{"compound": "glassy La2O3–SiO2–Sc2O3 (44 mol% La2O3, 40 mol% SiO2, 16 mol% Sc2O3)", "method": "ML-r2SCAN meta-GGA", "remark": "a learned potential made the glass", "formation energy [eV/atom]": -3.47}